## interface of SrGeO3 with CaHfO3 (substrate: KTaO3(001))
an ML model of a dielectric-dependent hybrid + SOC results
remark: this method failed a lab check
hole barrier from the first layer into the second: 0.46 eV

## interface of LaLuO3 with Ba0.5Sr0.5Hf0.25Ti0.75O3 (substrate: PbHfO3(001))
an ML model of a dielectric-dependent hybrid + SOC results
remark: this method failed a lab check
hole barrier from the first layer into the second: 0.10 eV

## interface of SrZrO3 with PbSnO3 (substrate: PrScO3(001))
an ML model of a dielectric-dependent hybrid + SOC results
remark: this method failed a lab check
hole barrier from the first layer into the second: -1.03 eV

## BaZrO3/SrZr0.5Sn0.5O3 on PbSn0.75Ti0.25O3(001)
an ML model of a dielectric-dependent hybrid + SOC results
remark: this method failed a lab check
hole barrier from the first layer into the second: 0.27 eV

## interface of Ba0.5Sr0.5Sn0.25Ti0.75O3 with Ba0.5Pb0.5Sn0.25Ti0.75O3 (substrate: Sr0.5Pb0.5TiO3(001))
an ML model of a dielectric-dependent hybrid + SOC results
remark: this method failed a lab check
hole barrier from the first layer into the second: -0.73 eV

## interface of β-Al0.5In0.25Ga1.25O3 with β-AlGaO3 (substrate: β-Al0.5Ga1.5O3(001))
an ML model of a dielectric-dependent hybrid + SOC results
remark: this method failed a lab check
hole barrier from the first layer into the second: 0.21 eV

## interface of Ba0.5Pb0.5Sn0.75Ti0.25O3 with KTaO3 (substrate: SrTiO3(001))
an ML model of a dielectric-dependent hybrid + SOC results
remark: this method failed a lab check
hole barrier from the first layer into the second: 0.67 eV

## interface of β-Al1.25In0.25Ga0.5O3 with β-Al1.5In0.25Ga0.25O3 (substrate: β-Al0.5Ga1.5O3(010))
an ML model of a dielectric-dependent hybrid + SOC results
remark: this method failed a lab check
hole barrier from the first layer into the second: 0.05 eV

## interface of β-Al0.75In0.5Ga0.75O3 with β-AlInxGa1−xO3 (x = 0.5) (substrate: β-Ga2O3(010))
an ML model of a dielectric-dependent hybrid + SOC results
remark: this method failed a lab check
hole barrier from the first layer into the second: 0.09 eV

## K0.5Na0.5TaO3/CaZrO3 on NdGaO3(001)
an ML model of a dielectric-dependent hybrid + SOC results
remark: this method failed a lab check
hole barrier from the first layer into the second: 0.07 eV

## interface of β-(AlxGa1−x)2O3 (x = 0.125) with β-Al0.75In0.5Ga0.75O3 (substrate: β-Al0.75In0.25ScO3(001))
an ML model of a dielectric-dependent hybrid + SOC results
remark: this method failed a lab check
hole barrier from the first layer into the second: -0.16 eV

## CaSnO3/Y0.5Bi0.5Al0.25Sc0.75O3 on Ba0.5Pb0.5TiO3(001)
an ML model of a dielectric-dependent hybrid + SOC results
remark: this method failed a lab check
hole barrier from the first layer into the second: -1.81 eV

## interface of β-(AlxGa1−x)2O3 (x = 0.375) with β-(InxGa1−x)2O3 (x = 0.125) (substrate: β-Al0.25Ga1.75O3(001))
an ML model of a dielectric-dependent hybrid + SOC results
remark: this method failed a lab check
hole barrier from the first layer into the second: -0.07 eV

## interface of BaxSr1−xTiO3 (x = 0.5) with LaScO3 (substrate: PbSnO3(001))
an ML model of a dielectric-dependent hybrid + SOC results
remark: this method failed a lab check
hole barrier from the first layer into the second: 0.45 eV

## PbZr0.25Ti0.75O3/BiGaO3 on NdGaO3(001)
an ML model of a dielectric-dependent hybrid + SOC results
remark: this method failed a lab check
hole barrier from the first layer into the second: 0.19 eV

## β-AlGaO3/β-In0.5Ga1.5O3 on β-Al0.75Ga1.25O3(010)
an ML model of a dielectric-dependent hybrid + SOC results
remark: this method failed a lab check
hole barrier from the first layer into the second: -0.11 eV

## interface of AgNbO3 with LaYO3 (substrate: LaLuO3(001))
an ML model of a dielectric-dependent hybrid + SOC results
remark: this method failed a lab check
hole barrier from the first layer into the second: 0.87 eV

## interface of KNbxSb1−xO3 (x = 0.5) with CaHfO3 (substrate: Ba0.5Pb0.5TiO3(001))
an ML model of a dielectric-dependent hybrid + SOC results
remark: this method failed a lab check
hole barrier from the first layer into the second: -0.12 eV

## interface of K0.5Ag0.5Ta0.5Nb0.5O3 with LaxBi1−xScO3 (x = 0.5) (substrate: SrZr0.75Sn0.25O3(001))
an ML model of a dielectric-dependent hybrid + SOC results
remark: this method failed a lab check
hole barrier from the first layer into the second: -0.32 eV

## interface of NaTaxSb1−xO3 (x = 0.5) with SrHfxSn1−xO3 (x = 0.5) (substrate: BiAl0.75Sc0.25O3(001))
an ML model of a dielectric-dependent hybrid + SOC results
remark: this method failed a lab check
hole barrier from the first layer into the second: -0.17 eV

## interface of PbTiO3 with KNbO3 (substrate: SrSn0.75Ti0.25O3(001))
an ML model of a dielectric-dependent hybrid + SOC results
remark: this method failed a lab check
hole barrier from the first layer into the second: 0.88 eV

## interface of BaHfxTi1−xO3 (x = 0.75) with KTaO3 (substrate: LaSc0.25In0.75O3(001))
an ML model of a dielectric-dependent hybrid + SOC results
remark: this method failed a lab check
hole barrier from the first layer into the second: -0.21 eV

## β-Al1.5In0.25Ga0.25O3/β-Al1.25In0.25Ga0.5O3 on β-Al0.5Ga1.5O3(010)
an ML model of a dielectric-dependent hybrid + SOC results
remark: this method failed a lab check
hole barrier from the first layer into the second: -0.05 eV

## interface of SrZrxTi1−xO3 (x = 0.5) with KTaO3 (substrate: LaAl0.5Y0.5O3(001))
an ML model of a dielectric-dependent hybrid + SOC results
remark: this method failed a lab check
hole barrier from the first layer into the second: -0.06 eV